Pt6TaMg (P4/mmm) was studied in ML-DFT (r2SCAN), where its atomic volume equals 15 A^3/atom.

Within ML-DFT (r2SCAN), NiSbP2Pb (R-3) is found to have an atomization energy per atom of 3.5 eV per atom.

YP2InPt (I4mm) was studied in ML-DFT (r2SCAN), where its imaginary part of the interband dielectric function at 1 eV equals 18.

Within ML-r2SCAN+rVV10, Bi4Sn3Ba6Se21 (C2/c) is found to have an electron DOS effective mass of 1.7 m_e.

Within ML-DFT (r2SCAN), Sc4TaZnSi4Ge2Ru10 (R-3m) is found to have a mass density of 8.9 g/cm^3.

Within ML-DFT (r2SCAN), Ga2HfO5 (C2/c) (at 300 K) is found to have a LTC along the c-axis of 4 W/(m·K).

Ga8AuCa2 (P4/mmm) was studied in ML-DFT (r2SCAN), where its square root of the mean-square Fermi velocity equals 8 ×10⁵ m/s.

CsBaSb (P4/nmm) was studied in ML-r2SCAN+rVV10 and r2SCAN, where its highest polar LO phonon frequency equals 137 cm-1.